Compound  Symmetry  Method  Estimated bandgap [eV]
Cu3La3Sb4  I-43d  ML-GW (G0W0 from r²SCAN)  0.57
Sn3La4  I-43d  ML-HSE06 hybrid DFT  0.00
UK8Si2S2O9  Pmc2_1  ML-HSE06 hybrid DFT  3.05
Eu4MgO5  R-3m  ML-HSE06 hybrid DFT  0.10
PtBr2F2  C2/c  ML-HSE06 hybrid DFT  2.25
CrLiO6  P-1  ML-HSE06+D3  2.76
Al2Cu4VSc  I4_1/amd  ML-HSE06 hybrid DFT  0.00
Ta2TlKTe2Se12  Imm2  ML-HSE06 hybrid DFT  1.58
Na2GeBr4  Pbam  ML-HSE06+D3  3.41
6H-perovskite Ir2FeBa3O9  -  ML-HSE06 hybrid DFT  0.16
P4O8  R-3c  ML-HSE06 hybrid DFT  6.14
PdHgSeO6  P-31c  ML-DD-RSH-CAM with spin-orbit coupling  3.05